# Output of a DFT surrogate for known or invented materials (not calculations)

With an ML model of a learned potential, we obtain for amorphous Y42Al34Si13Ta11 oxide a mass density of 4.62 g/cm^3.
With an ML model of a learned potential, we obtain for amorphous germanium-silicon-antimony-tellurium-sulfur (21 at.% Ge, 4 at.% Si, 24 at.% Sb, 29 at.% Te and 22 at.% S) a mass density of 4.83 g/cm^3.